Estimates for ideal, clean interfaces

Formula & Method & Remark & Result \\
\hline
TiN (001) on TaC (001) & surrogate r2SCAN+rVV10 & this method has passed no lab check, and failed one on pairs that react & separation work 1.3 J/m2 \\
P-3m1 SiTe2(10-10) on Fd-3m LiGa(111) & surrogate r2SCAN+rVV10 & - & ideal work of separation (W$_{sep}$) 1.39 J/m2 \\